Approximate values from a learned model for materials that may not exist.

| compound | symmetry | case | theory | remark | result |
|---|---|---|---|---|---|
| Ru<sub>3</sub>Rh electrode on a-SiO<sub>2</sub> | - | - | ML-DFT-r2SCAN | a learned potential made the glass | unrelaxed work of separation 0.79 J/m² |
| Sr4Ge3O10 | Fmm2 | at 300 K | ML-DFT-r2SCAN | - | isotopically pure lattice thermal conductivity 2.43 W/(m K) |
| GdFe<sub>3</sub> | R-3m | (01-12) facet | an ML model of the study of adsorption in HSE06+D4 (starting from r²SCAN's structures) | - | adsorption energy of H by HSE06+D4 -0.95 eV |
| SrLa2Te4 | Cmcm | - | ML-r²SCAN+rVV10 | - | hole mass 0.93 m_e |